Formula  Symmetry  System  Theory  Remark  Result
Na16Nb2ON8  No. 148  -  ML-r2SCAN meta-GGA  -  static dielectric constant κ 8
orthorhombic Sr3GeO (010)/tetragonal InGaP2 (001) [zincblende (100)] junction  -  -  ML-r2SCAN+rVV10  this method failed a lab check  work of separation per unit area 1.5 J/m^2
tetragonal VNi3 (001)/orthorhombic SrCO3 (101) Schottky contact  -  -  ML-r2SCAN+rVV10 with HSE06 band edges  this method failed a lab check  n-SBH 1.8 eV
FeNiIn2  No. 123  Fe–Ni antisite pair, charge: 0  ML-r2SCAN meta-GGA  -  site-exchange energy for two neighboring atoms 0.2 eV
defect chalcopyrite ZnAl2Te4 (100) on top of cubic GeTe (110)  -  -  ML-r2SCAN+rVV10 with HSE06 band edges  -  valence-band edge of ZnAl2Te4 above that of GeTe -1.4 eV
lithium niobate-structured LiNbO3 (11−20)/Sn (100) interface  -  -  ML-r2SCAN+rVV10  this method failed a lab check  interface separation energy 0.4 J/m^2
Er2TiS5  No. 62  -  ML-r2SCAN+rVV10  -  effective mass of a hole (m*_h) 0.7 mₑ
SrBi2O4  No. 166  oxygen vacancy (VO)  ML-DD-RSH-CAM  further charges may be stable  donor level (0/+1) above E_v 2.7 eV